These calculated values have been blurred a little, so none is exact

approximate HSE06 predicts that an extra, interstitial N atom paired with an extra, interstitial N atom in baddeleyite-type HfO2 (remark: N_i can rearrange into a lower defect) has an association energy for N_i(-1) + N_i(-1) → N_i–N_i(-2) of 2.08 eV.
approximate HSE06 predicts that C on O's site next to C on O's site in α-quartz SiO2 has a binding energy (positive if they attract) (Fermi level at mid-gap) of 4.43 eV.
approximate HSE06 gives a single W atom replacing Mo adjacent to N substituting for S in 2H-MoS2 [P63/mmc] a binding energy (positive if they attract) (N_S(-1) + W_Mo(0) → N_S–W_Mo(-1)) of 0.34 eV.
approximate HSE06 gives a nearest-neighbor pair of a missing oxygen atom and sodium on the magnesium site in rock-salt MgO a charge-conserving binding energy for Na_Mg(-1) + v_O(+2) → Na_Mg–v_O(+1) of 1.15 eV.
approximate HSE06 gives the 1NN complex of one N atom in place of a host Se atom with Cl substituting for Se in bulk 2H-WSe2 a reaction energy gain for Cl_Se(+1) + N_Se(-1) → Cl_Se–N_Se(0) of 1.13 eV.
approximate HSE06 gives a complex of substitutional Mg on the Si sublattice and a H interstitial in 4H-SiC a binding energy (positive if they attract) (Fermi level at the conduction band's bottom) of -0.44 eV.
approximate HSE06 gives a nearest-neighbor pair of Al in place of one Zn atom and Al replacing a Zn atom in zinc-blende ZnTe a binding energy (positive if they attract) (Al_Zn(+1) + Al_Zn(+1) + 2 e⁻ → Al_Zn–Al_Zn(0)) of 0.6 eV.
approximate HSE06 predicts that the 1NN complex of one H atom in an interstitial position with the Si vacancy in β-Si3N4 (remark: v_Si(-4) may not be converged; v_Si can rearrange into a lower defect) has a pair binding energy (v_Si(-4) + H_i(+1) → v_Si–H_i(-3)) of 5.26 eV.
approximate HSE06 gives C on Al's site next to Hf on Al's site in α-Al2O3 (remark: C_Al–Hf_Al(-3) has rearranged away from the named sites; the host may rearrange around C_Al–Hf_Al(-3); the host may rearrange around C_Al(-3)) a complex binding energy, C_Al(-3) + Hf_Al(0) → C_Al–Hf_Al(-3) of 3.16 eV.
approximate HSE06 gives the N_As-Si_As complex in zinc-blende GaAs [F-43m] a pair binding energy at total charge -1 of -0.02 eV.
approximate HSE06 predicts that the Y_Ti substitutional defect adjacent to N on the O sublattice in anatase TiO2 has a binding energy for E_F pinned at the conduction band's bottom of -0.24 eV.
approximate HSE06 gives a vacancy on the Ga sublattice directly beside the Hf_Ga substitutional defect in β-Ga2O3 (remark: Hf_Ga–v_Ga can rearrange into a lower defect; v_Ga can rearrange into a lower defect) a binding energy of the pair in charge state 0 of 0.98 eV.
approximate HSE06 gives Sn on In's site next to a vacancy of O in bixbyite In2O3 a binding energy when E_F lies at the conduction band's bottom of 0.22 eV.
approximate HSE06 predicts that Ca on the Zr sublattice directly beside one N atom in place of a host O atom in monoclinic ZrO2 has a binding energy of the complex formed via Ca_Zr(-2) + N_O(-1) → Ca_Zr–N_O(-3) of -0.52 eV.
approximate HSE06 gives Sn occupying one Ga site in the first coordination shell of the Zn vacancy in InGaZnO4 [P2/m] (an ordered alloy) a stabilization energy of the pair in Sn_Ga(+1) + v_Zn(-2) → Sn_Ga–v_Zn(-1) of 1.03 eV.
approximate HSE06 gives the Cd_Ga-Sn_Ga pair in wurtzite GaN a binding energy evaluated at the valence band's top of 0.24 eV.
approximate HSE06 predicts that Zr substituting for La with the Si-on-La substitution as its nearest neighbour in hexagonal La2O3 [P-3m1] (remark: the host may rearrange around Si_La–Zr_La(+3)) has a binding energy (attraction positive) for Si_La(+1) + Zr_La(+1) + h⁺ → Si_La–Zr_La(+3) of 0.37 eV.
approximate HSE06 gives Hf on Al's site next to a vacancy of Al in wurtzite AlN [P63mc] (remark: v_Al can rearrange into a lower defect) a binding energy (positive if they attract) (Hf_Al(+1) + v_Al(-1) → Hf_Al–v_Al(0)) of 1.52 eV.
approximate HSE06 predicts that a complex of In at a Si site and an O atom at an interstitial site in diamond cubic Si [Fd-3m] has a binding energy of the neutral pair of 0.28 eV.
approximate HSE06 gives F on O's site next to a vacancy of Zr in ZrSiO4 [I41/amd] (remark: the host may rearrange around F_O–v_Zr(+1); the host may rearrange around v_Zr(0)) a binding energy of the +1 complex of 1.5 eV.
approximate HSE06 gives an extra, interstitial F atom beside a B_Ge substitution in SiGe, ordered as zinc blende (the real alloy is random) (remark: B_Ge–F_i(0) can rearrange into a lower defect; B_Ge–F_i can rearrange into a lower defect; F_i can rearrange into a lower defect) a binding energy for all-neutral constituents of 1.42 eV.
approximate HSE06 gives Be on B's site next to Be on B's site in h-BN [P63/mmc] a stabilization energy of the pair in Be_B(0) + Be_B(0) + h⁺ → Be_B–Be_B(+1) of 0.79 eV.
approximate HSE06 gives one Ta atom in place of a host Hf atom paired with substitutional La on the Hf site at nearest-neighbour distance in HfZrO4 [Pc] (an ordered alloy) a binding energy (attraction positive) for La_Hf(-1) + Ta_Hf(+1) → La_Hf–Ta_Hf(0) of -0.04 eV.
approximate HSE06 gives the first-neighbour pair formed by a single P atom replacing Te and Ag occupying one Cd site in zinc-blende CdTe a fixed-charge binding energy (q = -2) of -0.53 eV.